Approximate values from a learned model for possibly hypothetical materials.

| crystal | space group | theory | n<sub>o</sub>(589 nm) |
|---|---|---|---|
| Ga2 Te4 Zn1 | P-42m, #111 | ML-r²SCAN+rVV10 shifted to the HSE06 gap | 3.45 |
| Bi1 Ca2 O6 Sb1 | R3, #146 | ML-r²SCAN shifted to the HSE06 gap | 2.14 |
| Sr3Sc2O5Se | P4/mmm | ML-r²SCAN shifted to the HSE06 gap | 2.11 |
| Cr1 F6 K1 Mn1 | P-31c, #163 | ML-r²SCAN+U shifted to the HSE06 gap | 1.45 |
| Ba2 I1 N1 | R-3m, #166 | ML-r²SCAN+rVV10 shifted to the HSE06 gap | 2.49 |
| Cl3 Cs1 Ni1 | P6<sub>3</sub>/mmc, #194 | ML-r²SCAN+U shifted to the HSE06 gap | 1.78 |
| Ag2 Hf1 S6 Sc2 | P-31m, #162 | ML-r²SCAN shifted to the HSE06 gap | 3.19 |
| Ba1 Se1 | P6<sub>3</sub>/m, #176 | ML-r²SCAN+rVV10 shifted to the HSE06 gap | 2.25 |
| H8 Mg2 Mn1 Sr1 | P-3m1, #164 | ML-r²SCAN shifted to the HSE06 gap | 2.03 |
| Ca1 F36 Fr12 Sr4 Zn7 | P-3m1, #164 | ML-r²SCAN shifted to the HSE06 gap | 1.57 |
| F6 Hg1 In1 Li1 | P4<sub>2</sub>nm, #102 | ML-r²SCAN shifted to the HSE06 gap | 1.55 |
| Mg1 Rb2 Si1 Te4 | I-42m, #121 | ML-r²SCAN+rVV10 shifted to the HSE06 gap | 2.54 |
| Ba3 O6 Rh1 Yb1 | R-3c, #167 | ML-r²SCAN shifted to the HSE06 gap | 2.03 |
| Ce1 Na1 S2 | R-3m, #166 | ML-r²SCAN+rVV10 shifted to the HSE06 gap | 2.21 |
| Ba1 Be2 H8 Mg1 | P-3, #147 | ML-r²SCAN shifted to the HSE06 gap | 1.86 |
| Ca1 Ni1 O8 Pt3 | R-3m, #166 | ML-r²SCAN+U shifted to the HSE06 gap | 2.42 |